* (10-11)-oriented InSc3 surface (P63/mmc): ML-r²SCAN tensile surface stress averaged over directions 0.8 N/m
* Li6MnO4 (P63mc), (10-10) surface: ML-r2SCAN+U tensile surface stress averaged over directions 0.3 N/m
* La2Mn8V5Si2 (P4/nmm), (111) surface: ML-r²SCAN tensile surface stress averaged over directions 0.6 N/m
* (1 0 -2)-oriented CuBiO5P surface (P21/c): ML-r²SCAN tensile surface stress averaged over directions 0.5 N/m